Estimates, from a fitted model

For each compound: ML-estimated Debye temperature θ_D [K]; ML-estimated melting point [kelvin]; ML-estimated bulk modulus [GPa]
Li1.99Al1.01 is 467 811 31.8
Ti3Sn2S28Se6 is 203 603 14.6
Bi3Ir is 152 970 80
LaSnPd is 239 1634 84
Cu5Ge2 is 328 988 127
Co3P3PbO12 is 462 1361 92
RbAgZrSe3 (space group Pnma) is 179 1214 34.6
Mn2.66Al0.5Rh4.5B2 (space group P4/mbm, no. 127) is 386 1647 209